Learned estimates of DFT results for real and hypothetical materials:

formula; theory; remark; Young's modulus [GPa]
melt-quenched amorphous Mg0.44Y0.28Zr0.28O1.42; ML-r²SCAN+rVV10; a learned potential made the glass; 126
amorphous Si42Al36Hf22 oxynitride with 39% N; ML-r²SCAN+rVV10; a learned potential made the glass; 158
melt-quenched amorphous Sb0.73S0.17Te0.1; ML-r²SCAN+rVV10; a learned potential made the glass; 27.5
melt-quenched amorphous silicon yttrium boron oxynitride (Si0.76Y0.14B0.1O0.664N0.811); ML-r²SCAN+rVV10; a learned potential made the glass; 145
amorphous Si61Co39 oxide; ML-r²SCAN+rVV10; a learned potential made the glass; 62
melt-quenched amorphous hafnium aluminum yttrium oxynitride (Hf0.46Al0.3Y0.24O0.76N0.647); ML-r²SCAN+rVV10; a learned potential made the glass; 145
amorphous Ge25As33Sb13Te29; ML-r²SCAN+rVV10; a learned potential made the glass; 29.7
amorphous Al47Hf38Zr15 oxide; ML-r²SCAN+rVV10; a learned potential made the glass; 151